Surrogate-model predictions for materials that may not exist (not simulated directly):

- C26H40O2 (space group P-1, No. 2), neutral H vacancy defect, in the hydrogen-rich limit: ML-r2SCAN E_f 1.6 eV
- melt-quenched amorphous Si0.89Sr0.11O1.65N0.16: an ML model of a learned potential ρ_mass 2.6 g/cm³
- YAuSe2 (space group P-421m): ML-r2SCAN electron effective mass m* 0.22 m_e
- RuGa contact to InGaP2(110): ML-r2SCAN with HSE06 band edges (remark: this method failed a lab check) barrier height ΦBn 0.9 eV
- CuFeSe (space group P2_1/c, No. 14): ML-r2SCAN+rVV10 isotope-pure κph at room temperature, averaged over directions (BTE, r2SCAN) 2.0 W/(m K)
- Au (gold) (space group Fm-3m, No. 225), dilute solid solution of zirconium: ML-r2SCAN dissolution energy from the elemental solute -1.8 eV
- MoRb2SSe2 (space group C2/m, No. 12): ML-r2SCAN+rVV10 mh* 2.8 m_e
- N5Sc5Zr (space group C2/m, No. 12), (2 0 1) slab: ML-r2SCAN surface energy σ 1.6 J m-2
- Au7Ga (space group Fm-3m, No. 225), (1 1 0) slab: ML-r2SCAN work function φ 4.9 eV
- Cu3F5O (space group Pc, No. 7), Mn-for-Cu substitution: ML-r2SCAN with HSE06 band edges (remark: further charges may be stable) ε(1+/0) − Ev 1.5 eV
- CdCs2Li2O3 (space group Pbcm, No. 57): ML-r2SCAN+rVV10 incompressibility 48 GPa
- CaFe2O4-type strontium scandate, strontium–scandium anti-site defect pair, charge: 0: ML-r2SCAN swap energy ΔE_swap for two nearby atoms 2.4 eV
- amorphous C47Si38N15 at 2.565 g/cm³: ML-r2SCAN+rVV10 (remark: a learned potential made the glass) energy of formation from the elements 0.1 eV atom⁻¹
- Na(111) contact on BeTe(100): ML-r2SCAN+rVV10 with HSE06 band edges (remark: this method failed a lab check) barrier height ΦBn 1.1 eV
- O6OsSnSr2 (space group P2_1/c, No. 14), (1 1 1) slab: ML-r2SCAN work function φ 4.5 eV
- amorphous Sn47La47Hf6 oxide: ML-r2SCAN (remark: a learned potential made the glass) static dielectric constant 19